ML-r²SCAN+U+rVV10 gives rhombohedral Rb2Mn3Al8In3Br8 (R-3m) a net magnetization of 0.008 T.
ML-r2SCAN gives monoclinic Ba2Sn2As2O (C2/m) (T/K = 300) a phonon thermal conductivity κ_ph in grains of size 100 nm of 1.53 W/(m·K).
ML-HSE06 predicts that CsCl4F (C2/m) has an α_e of 15.6 Å³ per formula unit.
ML-r²SCAN+rVV10 predicts that a neutral Se vacancy in W3SeO8 (P-1) (Se-rich) has a total moment difference (final − initial) of 0.01 μB.
ML-r²SCAN+rVV10 predicts that a neutral As vacancy in rhombohedral ordered In0.5Ga0.5As (R3m) (at the As-rich extreme) has an energy of formation with atoms fixed at their unrelaxed positions of 2.93 eV.
ML-r2SCAN gives YAGG (Y3Ga3Al2O12) a net magnetization of 0.000 μ_B/atom.
ML-r2SCAN predicts that tetragonal Pu3MgScSb11 (I-4m2) has a magnon energy bandwidth of 26 meV.
ML-r2SCAN gives monoclinic CuCdV2O7 (C2/m) (T/K = 300) a heat-capacity-weighted phonon–phonon linewidth in per cent of frequency of 3.64.
ML-r²SCAN+U+rVV10 gives trigonal CaMn2O3 (P-3m1) a splitting between the top valence band and the next same-spin band of 0.000 eV.
ML-r2SCAN predicts that Ba2MgUO6 (Fm-3m) has a r²SCAN energy gap without spin-orbit interaction of 2.23 eV.
ML-r2SCAN gives tetragonal Rb4Ca7H15Ir (I4/m) a Young's modulus of elasticity of 48.7 GPa.
ML-r2SCAN predicts that monoclinic LiCu2H3S2O10 (C2/m) has a valence-band density-of-states effective mass of 7.9 m0.